Machine-learning estimates, not calculations

surrogate HSE06 predicts that the B_Al-In_Al pair in 2H-AlN (remark: shallow levels aren't counted) has a E(0/-2) − E_VBM of 5.58 eV.
surrogate HSE06 gives La in place of one Zr atom next to interstitial Mn in monoclinic ZrO2 a binding energy at E_F = the host's own trapped hole's level of 0.23 eV.